Estimated by a model fitted to DFT

Fm-3m Pt(111) on P63/mmc WB2(0001) | surrogate r2SCAN+rVV10 | work of interfacial separation 5.47 J/m^2
AlInP₂(100) [zincblende (110)]/Li₂S(110) interface | surrogate r2SCAN+rVV10 | work of interfacial separation 1.48 J/m^2